{"compound": "Cu1 Pd5 Te8", "space_group": "P4̄m2", "system": "(112) slab", "method": "ML-r²SCAN", "workfunction [eV]": 4.93}
{"compound": "TlBeSbCl6", "space_group": "P3", "method": "ML-HSE", "predicted electronic band gap [eV]": 4.65}
{"compound": "SrSn₀.₅Ti₀.₅O₃/KTa₀.₅Sb₀.₅O₃ interface, coherently strained to (001)-oriented SrTiO₃", "method": "an ML model of a dielectric-dependent hybrid with spin–orbit coupling", "remark": "this method failed a lab check", "valence band offset ΔEv (positive if lower in the second layer) [eV]": 0.30}
{"compound": "Al2 O4 Zn1", "space_group": "Fd3̄m", "system": "Eu incorporated on the Zn sublattice (Eu_Zn)", "method": "ML-DD-RSH-CAM", "remark": "further charges may be stable", "trap level Et − Ev (+/0) [eV]": 4.46}
{"compound": "LaRhGeN", "space_group": "P4/nmm", "system": "(001) surface", "method": "ML-r²SCAN", "surface energy per unit area [J m-2]": 1.06}
{"compound": "ordered CeY₈Sn₀.₅Ge₁₇.₅Rh₂", "space_group": "Pmma", "method": "ML-r²SCAN", "G-modulus [GPa]": 54}
{"compound": "Cs1 H1 Sb1", "space_group": "C2/m", "method": "ML-HSE", "predicted electronic band gap [eV]": 1.15}
{"compound": "BRhO3", "space_group": "R3c", "system": "(11-20) surface", "method": "ML-r²SCAN", "ionisation energy [eV]": 6.24}
{"compound": "Ge2 Ti3", "space_group": "P4/mbm", "system": "(100) slab", "method": "ML-GGA-PBEsol", "surface energy per unit area [J m-2]": 2.09}
{"compound": "ordered ZnSn₀.₅Si₀.₅P₂", "space_group": "I4̄", "system": "Ga incorporated on the Sn sublattice (Ga_Sn)", "method": "ML-HSE", "remark": "further charges may be stable", "trap level Et − Ev (0/-) [eV]": 0.03}
{"compound": "Ga4 Ru5 Sc1", "space_group": "P4/mmm", "method": "ML-r²SCAN", "G-modulus [GPa]": 92}
{"compound": "Rh₃Mo gate on a-SiO₂", "method": "ML-r²SCAN", "remark": "a learned potential made the glass; this method failed a lab check", "effective work function of the metal on the dielectric [eV]": 4.45}
{"compound": "F6 K1 Na1 Ni1", "space_group": "F4̄3m", "method": "ML-r2SCAN+U", "G-modulus [GPa]": 17.0}
{"compound": "P4/mmm Sr2Nb5O9(001) on F-43m InP(110)", "method": "ML-r2SCAN+rVV10 with HSE06 band edges", "remark": "this method failed a lab check", "n-type Schottky barrier height [eV]": 0.12}
{"compound": "Si₀.₇₁₈₇₅Ge₀.₂₈₁₂₅/Ge interface, coherently strained to (001)-oriented Si₀.₈₇₅Ge₀.₁₂₅", "method": "ML-HSE06 with spin–orbit coupling", "remark": "this method failed a lab check", "valence band offset ΔEv (positive if lower in the second layer) [eV]": -0.77}
{"compound": "Ba1 Nb1 S3", "space_group": "Pm3̄m", "method": "ML-r²SCAN", "G-modulus [GPa]": 49}
{"compound": "ordered Ti₅Ni₃Pt₃Rh₂Se₂.₅S₄.₅", "space_group": "C2/m", "method": "ML-r²SCAN", "average linear thermal expansion coefficient at 300 K [10⁻⁶/K]": 9.2}
{"compound": "amorphous Ge54In31P15 oxide", "method": "ML-r2SCAN+rVV10", "remark": "a learned potential made the glass", "volumetric mass density [g/cm3]": 4.62}
{"compound": "Be1 Se2 Zn1", "space_group": "I4̄2d", "method": "ML-r²SCAN", "static dielectric constant κ": 8.7}
{"compound": "Cu1 O2 Sr1", "space_group": "P4/mmm", "system": "(001) slab", "method": "ML-GGA-PBEsol", "ionisation energy [eV]": 2.29}
{"compound": "Hf2Se3O3", "space_group": "Pm", "method": "ML-r2SCAN and r2SCAN+rVV10", "optical dielectric constant": 7.22}
{"compound": "Fe1 Rb1 Se3 V1", "space_group": "P2₁/m", "system": "(112̄) slab", "method": "ML-r²SCAN", "workfunction [eV]": 3.97}
{"compound": "O5 Sc2 Ti1", "space_group": "P2₁/c", "method": "ML-r²SCAN", "optical dielectric constant": 4.64}
{"compound": "Na in Al at 550 K", "method": "ML-r²SCAN", "free energy of solute segregation to grain boundaries [eV]": -0.81}
{"compound": "YScCF2", "space_group": "P3m1", "system": "F migration by the vacancy mechanism, charge: -1, path: the easiest", "method": "ML-r2SCAN on a learned potential's paths", "migration barrier Em [eV]": 0.86}
{"compound": "B1 F1 Se1", "space_group": "Amm2", "method": "ML-r2SCAN+rVV10", "me* [m0]": 0.41}
{"compound": "As5 Ga1 Si3", "space_group": "C2/m", "system": "temperature: 300", "method": "ML-r²SCAN", "isotopically pure average lattice thermal conductivity at 300 K (r2SCAN, BTE) [W/mK]": 13.5}
{"compound": "Ba5 Co5 O14", "space_group": "C2/m", "system": "neutral O-site vacancy (V_O), O-rich", "method": "ML-r2SCAN+U", "formation energy [eV]": 0.99}
{"compound": "Se5 Th2", "space_group": "Pbcn", "system": "Mo incorporated on the Th sublattice (Mo_Th)", "method": "an ML model of the study of a defect (r2SCAN, against HSE06's band edges)", "remark": "further charges may be stable", "ΔHf of the defect at EF = E_VBM + Eg/2 in its most favorable growth limit [eV]": 2.70}
{"compound": "In0.3125Ga0.6875As/GaAs0.5625Sb0.4375 on In0.25Ga0.75As(001)", "method": "ML-HSE06 with spin–orbit coupling", "remark": "this method failed a lab check", "conduction band offset ΔEc (positive if lower in the first layer) [eV]": 0.42}
{"compound": "Ca1 La2 O4", "space_group": "Pnma", "system": "(101) slab, from the bulk band edges", "method": "ML-r²SCAN", "ionisation energy [eV]": 4.78}
{"compound": "ZnS", "space_group": "F-43m", "system": "Zn migration by the interstitial mechanism, charge: 2, path: the easiest", "method": "ML-r2SCAN on a learned potential's paths", "migration barrier Em [eV]": 0.67}